ML-DFT-r2SCAN gives Rh₂Ru₅Ge (Pbam) a smallest principal value of unscreened ħω_p of 3.09 eV.

ML-DFT-r2SCAN gives Ba₂La₂Cu₄B₈Ir₃Pt₃ (Fmmm) a smallest principal value of unscreened ħω_p of 1.95 eV.

ML-DFT-r2SCAN predicts that CaAl₆Ag₂ (P4/mmm) has a smallest principal value of unscreened ħω_p of 4.12 eV.

ML-DFT-r2SCAN gives Y₆ZnCdIn₅Au₆ (P1̄) a smallest principal value of unscreened ħω_p of 2.44 eV.

ML-DFT-r2SCAN predicts that Sc₃GaN (Cmcm) has a smallest principal value of unscreened ħω_p of 1.20 eV.

ML-DFT-r2SCAN gives La₃Ag₂In₄ (C2/m) a smallest principal value of unscreened ħω_p of 2.02 eV.

ML-DFT-r2SCAN predicts that Hf2Ru5B4 (Pbam) has a smallest principal value of unscreened ħω_p of 1.60 eV.

ML-DFT-r2SCAN predicts that CaNiBe (Pnma) has a smallest principal value of unscreened ħω_p of 3.29 eV.